{"compound": "MnAl3FeNiW4", "space_group": "F-43m", "system": "neutral Fe vacancy, Fe-rich", "method": "ML-DFT-r2SCAN", "formation energy [eV]": 2.3}
{"compound": "LiScSi2", "space_group": "Cmcm", "system": "neutral Li vacancy, Li-rich", "method": "ML-DFT-r2SCAN", "formation energy [eV]": 1.0}
{"compound": "LaMgInTe4", "space_group": "I-4", "system": "neutral Te vacancy (V_Te), μ_Te at the Te-rich limit", "method": "ML-r2SCAN+rVV10", "formation energy [eV]": 2.0}
{"compound": "ZrAs2S7", "space_group": "Fddd", "system": "neutral As vacancy (V_As), μ_As at the As-rich limit", "method": "ML-r2SCAN+rVV10", "formation energy [eV]": 1.7}
{"compound": "Be4TeO7", "space_group": "F-43m", "system": "neutral Be vacancy (V_Be), μ_Be at the Be-rich limit", "method": "ML-DFT-r2SCAN", "formation energy [eV]": 9.5}
{"compound": "Rb4As2Se5", "space_group": "Cm", "system": "neutral Se vacancy, Se-rich", "method": "ML-r2SCAN+rVV10", "formation energy [eV]": 1.3}
{"compound": "Y5GeSe5", "space_group": "C2/m", "system": "neutral Se vacancy (V_Se), μ_Se at the Se-rich limit", "method": "ML-r2SCAN+rVV10", "formation energy [eV]": 4.8}
{"compound": "SrSi(PO4)2", "space_group": "C2/m", "system": "neutral P vacancy (V_P), μ_P at the P-rich limit", "method": "ML-DFT-r2SCAN", "formation energy [eV]": 12.9}